{"compound": "VBr2", "space_group": "P-3m1, #164", "system": "calculated at 300 K", "method": "ML-r2SCAN+U+rVV10", "isotopically pure κph [W/(m·K)]": 9.9}
{"compound": "Ga0.25Al0.75N/Zn0.625Mg0.375O heterojunction, coherently strained to (0001)-oriented GaN", "method": "ML-HSE06 + SOC", "remark": "this method failed a lab check", "conduction band offset of Mg0.375Zn0.625O with respect to Al0.75Ga0.25N [eV]": -0.80}